Rough figures, taken from calculations and perturbed at random

Crystal  Symmetry  Case  Method  Result
monoclinic hafnia  No. 14  In_Hf–N_O pair  approximate HSE06  trap level E_t − E_v (+/2−) 2.45 eV
4H-silicon carbide  -  B_C–Ga_Si pair  approximate HSE06  trap level E_t − E_v (−/2−) 1.79 eV
silicon-I  -  As_Si–Se_Si pair  approximate HSE06  association energy (positive if bound) for Fermi energy at the valence band edge -0.66 eV
hafnon (hafnium orthosilicate)  -  F_O–Hᵢ pair  approximate HSE06  association energy (positive if bound) for F_O• + Hᵢ• → (F_O–Hᵢ)•• -0.18 eV